Estimated by a model fitted to DFT

Within ML-predicted r2SCAN+rVV10, P42/mnm MoO2(100) on Pnma NdBO3(100) (remark: this method failed a lab check: work of separation) is found to have a separation work of 1.5 J m-2.

Within ML-predicted r2SCAN+rVV10, δ-Ni2Si(001) with a C49 ZrSi2(010) overlayer is found to have a separation work of 4.2 J m-2.

bcc V(110) with a TaN(10-10) [P-6m2] overlayer was studied in ML-predicted r2SCAN+rVV10, where its separation work equals 4.7 J m-2.

the Li2O(111)/Ce(111) interface was studied in ML-predicted r2SCAN+rVV10 (remark: this method failed a lab check: a work of adhesion's change between two substrates), where its ideal work of separation (W_sep) equals 0.7 J m-2.

Within ML-predicted r2SCAN+rVV10, hexagonal Ho(0001) with a B2 VTc(110) overlayer is found to have a separation work of 3.6 J m-2.

Within ML-predicted r2SCAN+rVV10, rhombohedral TlErS2(0001) with a tetragonal VNi3(101) overlayer (remark: this method failed a lab check: work of separation) is found to have a separation work of 1.4 J m-2.

rhombohedral CaPdF6(11-20) with a cubic ScPt3(111) overlayer was studied in ML-predicted r2SCAN+rVV10 (remark: this method failed a lab check: work of separation), where its separation work equals 2.6 J m-2.

hexagonal AuSn(10-11) with a monoclinic TaAs2(10-1) overlayer was studied in ML-predicted r2SCAN+rVV10, where its separation work equals 1.2 J m-2.

rhombohedral CaCO3(0001) with a tetragonal MnF2(101) overlayer was studied in ML-predicted r2SCAN+rVV10, where its separation work equals 0.9 J m-2.

Cr(110) on GeO2(101) (rutile structure) was studied in ML-predicted r2SCAN+rVV10 (remark: this method failed a lab check: a work of adhesion's change between two substrates), where its ideal work of separation (W_sep) equals 3.5 J m-2.

Within ML-predicted r2SCAN+rVV10, F-43m ScPdSb(100) on Fd-3m Ge(100) is found to have a separation work of 1.6 J m-2.

rhombohedral Ca2PI(10-14) with a rhombohedral Sr3P2O8(01-12) overlayer was studied in ML-predicted r2SCAN+rVV10, where its separation work equals 0.7 J m-2.